Estimated by a model fitted to DFT

* bulk hexagonal BN, I_N-Sr_B pair: ML-estimated HSE06 (remark: shallow levels aren't counted) +3/+2 level relative to the VBM 0.38 eV
* monoclinic ZrO2, As_Zr substitution paired with a Cr interstitial: estimated HSE06 (remark: shallow levels aren't counted) thermodynamic charge transition level (-2/-3) from the valence band 4.64 eV
* alpha-Al2O3 (space group R-3c), nearest-neighbour configuration of W substituting for Al and Y at a site normally held by Al: ML-predicted HSE06 (remark: shallow levels aren't counted) transition level above valence band (+2/+1) 3.41 eV
* bixbyite In2O3, Lu on In's site next to N on O's site: ML-estimated HSE06 (remark: shallow levels aren't counted) ε(+3/+2) above the valence band maximum 1.17 eV
* 4H-SiC, sulfur atom occupying a carbon site beside sulfur on the carbon site: estimated HSE06 (remark: shallow levels aren't counted) +1/0 level, VBM-referenced 2.82 eV
* argutite (GeO2), oxygen vacancy paired with an extra, interstitial cobalt atom: estimated HSE06 (remark: shallow levels aren't counted) transition level for +5/+4 relative to the VBM 0.04 eV
* silicon, one Ge atom in place of a host Si atom with Sc at a site normally held by Si as its nearest neighbour: ML-predicted HSE06 (remark: shallow levels aren't counted) 0/-1 charge-state transition energy above the VBM 0.32 eV
* CuAu-I ordered InGaAs2, Ge substituting for In next to Ta in place of one In atom, an ordered alloy: surrogate HSE06 (remark: shallow levels aren't counted) energy of the +3/+2 transition above the valence band top 0.12 eV
* 2H-MoS2 (space group P63/mmc), Re at a Mo site next to a F atom at an interstitial site: ML-estimated HSE06 (remark: shallow levels aren't counted) location of ε(0/-1) above the valence band edge 1.37 eV
* InGaZnO4 (space group P2/m), vacancy of O next to interstitial In, an ordered alloy: ML-estimated HSE06 (remark: shallow levels aren't counted) location of ε(+2/+1) above the valence band edge 2.55 eV
* hexagonal La2O3, Ge-on-La substitution next to the Mo_La substitutional defect: ML-estimated HSE06 (remark: shallow levels aren't counted) energy of the +2/0 transition above the valence band top 3.3 eV
* SiGe, ordered as zinc blende (the real alloy is random), Au in place of one Ge atom next to C on the Si site: ML-estimated HSE06 (remark: shallow levels aren't counted) +1/0 ionization level above the VBM 0.03 eV
* β-Ga2O3, nearest-neighbor pair of tellurium at an oxygen site and chlorine substituting for oxygen: ML-predicted HSE06 (remark: shallow levels aren't counted) ε(+3/+1) referenced to the valence band edge 1.37 eV
* wurtzite ZnO, S_O-F_i complex: ML-estimated HSE06 (remark: shallow levels aren't counted) position of the +3/+1 level above the VBM 0.35 eV
* polar orthorhombic HfO2 (space group Pca21), Te on O's site next to a vacancy of Hf: estimated HSE06 (remark: shallow levels aren't counted) +2/0 ionization level above the VBM 2.15 eV
* wurtzite GaN, La on Ga's site next to interstitial Mn: ML-HSE06 (remark: shallow levels aren't counted) transition level above valence band (+3/+2) 0.68 eV
* α-quartz SiO2, nearest-neighbour configuration of substitutional P on the O site and substitutional Ge on the Si site: ML-HSE06 (remark: shallow levels aren't counted) transition level above valence band (+4/+3) 0.08 eV
* zinc-blende GaP, substitutional Al on the Ga sublattice paired with a Fe interstitial: ML-estimated HSE06 (remark: shallow levels aren't counted) location of ε(+1/0) above the valence band edge 1.12 eV
* HfZrO4 (space group Pc), Ti atom occupying a Hf site beside Ag on the Zr site, an ordered alloy: ML-estimated HSE06 (remark: shallow levels aren't counted) +1/0 charge-state transition energy above the VBM 0.6 eV
* wurtzite AlN (space group P63mc), Cl at a N site paired with a Cl_i interstitial: estimated HSE06 (remark: shallow levels aren't counted) (+1/-1) level measured from the valence band maximum 5.25 eV
* MgO (space group Fm-3m), nearest-neighbor pair of Ti at a Mg site and Ca on the Mg site: ML-predicted HSE06 (remark: shallow levels aren't counted) transition level for +1/0 relative to the VBM 4.89 eV
* rutile TiO2 (space group P42/mnm), As replacing an O atom paired with substitutional Mg on the Ti sublattice: ML-predicted HSE06 (remark: shallow levels aren't counted) -1/-2 level relative to the VBM 2.15 eV
* wurtzite BeO, B on Be's site next to Ti on Be's site: ML-estimated HSE06 (remark: shallow levels aren't counted) ε(+1/-1) − E_V 6.96 eV
* diamond-cubic Ge (space group Fd-3m), sulfur substituting for germanium paired with titanium on the germanium site: ML-estimated HSE06 (remark: shallow levels aren't counted) transition level above valence band (+2/+1) 0.2 eV